Properties predicted by machine learning for known or invented materials (not simulated directly).

With ML-r²SCAN+U+rVV10, we obtain for Lu3Ga2SbO10 (P21) an estimated band gap of 3.37 eV.
With ML-DFT (r2SCAN), we obtain for amorphous SiO2/HfO2 with an oxide layer of Y, at 10.9×10¹⁴ cations/cm² (remark: a learned potential made the glass; this method failed a lab check; the HfO2 is largely crystalline) a threshold shift of -0.389 V.
Calculations on ScYNi3B (P63mc) with ML-DFT-PBEsol yield a bulk modulus of 141 GPa.
With ML-DFT (r2SCAN), we obtain for Ba₂LaSbO₆ (No. 87) a hole mass of 3.04 m_e.
Calculations on Li vacancy in LiTiBO4 (I-4) with ML-hybrid DFT (HSE06) (remark: further charges may be stable) yield a transition level above valence band (0/-1) of 0.90 eV.
Calculations on V_Ba in Ba₃GeS₅ (No. 140) with ML-r²SCAN+rVV10 with HSE06 band edges (remark: further charges may be stable) yield a transition level above valence band (0/-1) of 0.63 eV.
Calculations on the (110) surface of PdGaAg (F-43m) with ML-DFT (r2SCAN) yield a work function of 4.46 eV.
With ML-r²SCAN with HSE06 band edges, we obtain for As_Te in marcasite-type OsTe₂ (at the defect's most favorable μ limit) (remark: further charges may be stable) a formation energy with Fermi level in mid gap of 0.52 eV.
With an ML model of a dielectric-dependent hybrid + spin-orbit coupling, we obtain for BiAlO3/Na0.5Ag0.5SbO3 on BiAl0.25Sc0.75O3(001) (remark: this method failed a lab check) a hole barrier from the first layer into the second of -0.02 eV.
With ML-DFT (r2SCAN), we obtain for dilute-limit Ti incorporation in Pt (No. 225) a heat of solution from its element of -4.15 eV.
With ML-DFT (r2SCAN), we obtain for crystalline WZrC₂ deposited on Al₂O₃ (remark: a learned potential made the glass; this method failed a lab check) an effective work function of 3.86 eV.
Calculations on Li3AgMgTeO6 (P21/c) with ML-hybrid DFT (HSE06) yield an estimated band gap of 3.24 eV.